Surrogate-model predictions

With ML-estimated r2SCAN+rVV10, we obtain for the trigonal Ta2C (0001)/orthorhombic CaAg (001) interface an ideal work of separation of 2.37 J m-2.

With ML-estimated r2SCAN+rVV10, we obtain for the hexagonal Li3As (10-11)/hexagonal BN (0001) interface an ideal work of separation of 0.35 J m-2.

With ML-estimated r2SCAN+rVV10, we obtain for the cubic LaPd3 (110)/cubic Lu2Ti2O7 (110) interface (remark: this method failed a lab check: work of separation) an ideal work of separation of 1.4 J m-2.

With ML-estimated r2SCAN+rVV10, we obtain for Fm-3m Rb2Se(110) on Pmc21 AlGaN2(100) [wurtzite (11-20)] an ideal work of separation of 0.67 J m-2.

Calculations on the cubic Na2Te (110)/orthorhombic ScAlO3 (001) interface with ML-estimated r2SCAN+rVV10 yield an ideal work of separation of 0.92 J m-2.

Calculations on P4/mbm Nb3B2(110) on I4/mmm Ca4P2O(001) with ML-estimated r2SCAN+rVV10 (remark: this method failed a lab check: work of separation) yield an ideal work of separation of 1.7 J m-2.

Calculations on the cubic PdSb2 (100)/monoclinic Ga2Se3 (010) interface with ML-estimated r2SCAN+rVV10 (remark: this method failed a lab check: work of separation) yield an ideal work of separation of 0.62 J m-2.

With ML-estimated r2SCAN+rVV10, we obtain for P63/mmc CuS(0001) on P-4m2 HgCdTe2(001) [zincblende (100)] (remark: this method failed a lab check: work of separation) an ideal work of separation of 0.52 J m-2.

Calculations on Fm-3m LaMg3(100) on Pm-3m HoMg(100) with ML-estimated r2SCAN+rVV10 yield an ideal work of separation of 1.98 J m-2.

Calculations on the tetragonal YSi2 (001)/cubic V3Sn (100) interface with ML-estimated r2SCAN+rVV10 yield an ideal work of separation of 2.94 J m-2.

With ML-estimated r2SCAN+rVV10, we obtain for R-3m PdCoO2(01-12) on Pnma Ni3B(010) an ideal work of separation of 2.97 J m-2.

Calculations on Fm-3m ThSe(100) on P-3m1 Ag2F(10-10) with ML-estimated r2SCAN+rVV10 yield an ideal work of separation of 2.71 J m-2.